Surrogate-model predictions

According to surrogate DFT-r2SCAN, interstitial tungsten diffusion in bixbyite scandium sesquioxide in Ia-3 (q=+6) has a migration barrier of 2.82 eV.
According to surrogate DFT-r2SCAN, interstitial hafnium diffusion in zinc telluride (ZnTe) (q=+1) has a migration barrier of 1.48 eV.
According to surrogate DFT-r2SCAN, vacancy-assisted diffusion of substitutional potassium on iridium sites in iridium (Ir) has a migration barrier of 2.67 eV.
At the surrogate DFT-r2SCAN level, Ni migration by the interstitial mechanism in Ga2O3 in C2/m (β-phase, charge 0) shows a migration barrier of 0.33 eV.